Surrogate-model predictions for known or invented materials (not simulated directly)

SnCr2C (10-10) (P63/mmc); ML-DFT (r2SCAN); energy of adsorption of NH3 (r²SCAN meta-GGA) -0.96 eV
C16H22CdN4O8 (P-1); ML-r2SCAN+rVV10; conduction-band effective mass 9.4 m0
AlBe2AgSe4 (I-42m), V_Ag; ML-hybrid DFT (HSE06) (remark: further charges may be stable); (0/−) CTL above the VBM 0.22 eV
monolayer GeS on NbS2; ML-r2SCAN+rVV10; ideal work of separation (unrelaxed) 0.40 J/m2
Sr0.5Pb0.5SnO3/YGaO3 heterostructure grown on Sr0.5Ca0.5ZrO3(001); an ML model of a dielectric-dependent hybrid + spin-orbit coupling (remark: this method failed a lab check); conduction band offset of YGaO3 with respect to Sr0.5Pb0.5SnO3 1.72 eV
TbK3Si2O7 (21-30) (P63/mcm); ML-DFT (r2SCAN); specific surface energy 0.98 J/m2
amorphous Ta54Te26Ni20 oxide; ML-r2SCAN+rVV10 (remark: a learned potential made the glass); formation energy E_f -2.40 eV atom⁻¹
ordered Sr1.5Ca1.5SiP4 (Pnma), V_P, optimal growth conditions for forming the defect; ML-r2SCAN+rVV10 with HSE06 band edges (remark: further charges may be stable); formation energy for EF in the middle of the band gap 1.10 eV
amorphous Si61Sc19Y15Ti5 oxide; ML-DFT (r2SCAN) (remark: a learned potential made the glass); energy of formation -3.20 eV atom⁻¹
antimony(0001)/rhodium(III) sulfide (100) contact; ML-r2SCAN+rVV10 with HSE06 band edges (remark: this method failed a lab check); Schottky barrier to the conduction band 0.52 eV
Al2Rb2Si3O10 (Fdd2); ML-DFT (r2SCAN) (remark: without LO-TO splitting); top zone-centre optical mode 1130 cm^-1
GaRb2H4 (P42/mnm); ML-DFT (r2SCAN) (remark: without LO-TO splitting); top zone-centre optical mode 1659 cm^-1
InGePO6 (P-31c); ML-DFT (r2SCAN); heat of formation -2.02 eV atom⁻¹
LaCuOSe (P4/nmm), Zr on La's site; ML-hybrid DFT (HSE06) (remark: further charges may be stable); (0/−) CTL above the VBM 1.91 eV
ZrCr2 on ZnO(0001); ML-r2SCAN with HSE06 band edges (remark: this method failed a lab check); Schottky barrier to the conduction band -0.55 eV
osmium(0001) on top of yttrium tantalate (010) (M′-fergusonite type); ML-r2SCAN+rVV10 (remark: this method failed a lab check); ideal work of separation 0.91 J/m2